SrLaPd4Sn2 (space group C2/m) by ML-r²SCAN → bulk modulus K 67 GPa
Sc7Ta3Ti7N19 (space group R3m) by ML-r²SCAN → bulk modulus K 257 GPa
Ru2MnSi (space group P4/mmm) by ML-r²SCAN → bulk modulus K 250 GPa
NiWO3F2 (space group P2_1) by ML-r²SCAN → bulk modulus K 101 GPa
SrMgPt (space group P-62m) by ML-r²SCAN → bulk modulus K 59 GPa
La2Y2Nb5V5AgPd (space group P2_1/m) by ML-r²SCAN → bulk modulus K 85 GPa
Th3Pd4Ge4 (space group Immm) by ML-r²SCAN → bulk modulus K 132 GPa
ordered Mg0.5Zn0.5As (space group Pca2_1) by ML-r²SCAN+rVV10 → bulk modulus K 64 GPa
CaMg9Ga3 (space group C2/m) by ML-r²SCAN → bulk modulus K 44.2 GPa
Sr3AsBO2N (space group P4/nmm) by ML-r²SCAN+rVV10 → bulk modulus K 77 GPa
Ba3Ca4Au4 (space group Immm) by ML-r²SCAN → bulk modulus K 30.5 GPa
DyCd2 (space group P6/mmm) by ML-r²SCAN → bulk modulus K 63 GPa
AgC10N2H8I4 (space group P-1) by ML-r²SCAN+rVV10 → bulk modulus K 12.7 GPa
Ta3V3B4 (space group Amm2) by ML-r²SCAN → bulk modulus K 276 GPa
ditantalum nitride (space group R-3c) by ML-r²SCAN+rVV10 → bulk modulus K 305 GPa
La2Au3Mg4Si2 (space group Cmmm) by ML-r²SCAN → bulk modulus K 76 GPa
Ba12La8TePd7 (space group C2/m) by ML-r²SCAN → bulk modulus K 15.6 GPa
BaPt3O6 (space group C2/m) by ML-r²SCAN → bulk modulus K 94 GPa
Zn5P2Se2 (space group Cmm2) by ML-r²SCAN+rVV10 → bulk modulus K 72 GPa
K3Gd6NpU2O18 (space group P-1) by ML-r²SCAN → bulk modulus K 105 GPa
Cs3Ca2USe6 (space group Fmm2) by ML-r²SCAN+rVV10 → bulk modulus K 30.4 GPa
Sr2CuBi (space group Fm-3m) by ML-r²SCAN → bulk modulus K 33.1 GPa
YHoAlGaTe6 (space group Cmc21) by ML-r²SCAN → bulk modulus K 25.1 GPa
CuAl5S8 (space group F-43m) by ML-r²SCAN+rVV10 → bulk modulus K 101 GPa
SrCa2Ti2 (space group P2_1/m) by ML-r²SCAN → bulk modulus K 24.2 GPa
BeCd3B2As2Se2S2 (space group P21) by ML-r²SCAN → bulk modulus K 70 GPa
Ba3Cu4Ni2P6 (space group I4/m) by ML-r²SCAN → bulk modulus K 76 GPa
CoCu3Pt6 (space group P-6m2) by ML-r²SCAN → bulk modulus K 229 GPa
Ca2Al2GeO7 (space group P-421m) by ML-r²SCAN → bulk modulus K 104 GPa
Nb7CuSiSnAu5 (space group P4/mmm) by ML-r²SCAN → bulk modulus K 173 GPa
Nd2InN2 (space group I4/mmm) by ML-r²SCAN+rVV10 → bulk modulus K 93 GPa
Ti2Cu2GeSi (space group Pmn21) by ML-r²SCAN → bulk modulus K 152 GPa